Machine-learning estimates, not calculations

surrogate r2SCAN gives Nb_Si bound to a nearest-neighbour Si vacancy carrying total charge +2 in Si (diamond-cubic) a migration barrier of 2.14 eV. ML-estimated r2SCAN predicts that interstitially diffusing C in charge state 0 in ZnTe in F-43m (zinc-blende) has an energy barrier for diffusion (excluding formation) of 0.59 eV. ML-predicted r2SCAN gives Pd_i carrying total charge +2 in HfO2 (polar orthorhombic) a migration barrier of 2.56 eV. surrogate HSE06 gives C migration by the interstitial mechanism in La2O3 in P-3m1 (hexagonal, charge +2) a long-range migration barrier of 1.39 eV. ML-estimated r2SCAN gives the +1 state of Ge-site Fe with an adjacent Ge vacancy in Ge (diamond-cubic) an activation energy for migration of 0.95 eV. ML-r2SCAN predicts that vacancy-assisted C on O sites (with V_O) in the -2 charge state in wurtzite BeO has a diffusion barrier of 5.02 eV. estimated r2SCAN predicts that La_Mg + V_Mg complex with charge -1 in rock-salt MgO has a hopping barrier for long-range diffusion of 3.09 eV. ML-predicted HSE06 predicts that Na_Ga with a neighbouring V_Ga in charge state -5 in GaAs in F-43m (zinc-blende) has an activation energy for migration of 2.15 eV. estimated r2SCAN gives interstitial tungsten diffusion in Al2O3 in R-3c (corundum, charge +6) an activation energy for migration of 5.01 eV. estimated r2SCAN predicts that the Nb interstitial [+2] in zinc-blende AlAs has a migration barrier of 1.91 eV. estimated r2SCAN gives interstitially diffusing Si with charge -2 in rhombohedral LaAlO3 a diffusion barrier of 1.25 eV. ML-estimated r2SCAN gives interstitial Pd diffusion in SnO in P4/nmm (tetragonal, charge +2) an activation energy for migration of 0.85 eV. ML-predicted r2SCAN predicts that the +1 state of F interstitial in Cu2O in Pn-3m (cuprite) has a diffusion barrier of 0.92 eV. surrogate r2SCAN gives As migration by the interstitial mechanism in SiO2 in P3221 (α-quartz, charge +3) an activation energy for migration of 0.57 eV. ML-HSE06 predicts that the -6 state of Be_Ti with a neighbouring V_Ti in anatase TiO2 has a migration barrier of 1.93 eV. ML-estimated r2SCAN gives Ta_int, q = +3 in GaSb in F-43m (zinc-blende) a diffusion barrier of 1.56 eV. estimated HSE06 gives Co_i [0] in Y2O3 in Ia-3 (bixbyite) an activation energy for migration of 0.93 eV. ML-estimated r2SCAN predicts that the +1 state of interstitially diffusing Sb in SnO2 (rutile) has a long-range migration barrier of 0.78 eV. surrogate r2SCAN predicts that vacancy-mediated antimony diffusion in ZrO2 in P42/nmc (tetragonal, on Zr's site, paired with a vacancy of Zr, charge -3) has a diffusion barrier of 3.13 eV. ML-r2SCAN gives F migration by the interstitial mechanism in ZnSe in F-43m (zinc-blende, charge +1) a hopping barrier for long-range diffusion of 1.09 eV. estimated r2SCAN predicts that As substituting N and migrating via a N vacancy with charge -1 in orthorhombic Si2N2O has a migration barrier of 4.42 eV. ML-r2SCAN gives Ca_i [+2] in ZrSiO4 in I41/amd (zircon-type) a long-range migration barrier of 0.25 eV. surrogate r2SCAN predicts that Li on Ga moving with a neighbouring V_Ga [-5] in GaN (wurtzite) has a long-range migration barrier of 1.89 eV. ML-HSE06 gives the +4 state of Hf(i) in WS2 in P63/mmc (bulk 2H) a kinetic barrier to long-range diffusion of 1.57 eV.